{"compound": "hexagonal Pu₂ZnGa₃", "space_group": "P6/mmm", "method": "ML-r²SCAN", "E_f [eV/atom]": -0.53}
{"compound": "triclinic C₁₉H₁₆ClNO₂", "space_group": "P-1", "method": "ML-r²SCAN+rVV10", "E_f [eV/atom]": -0.11}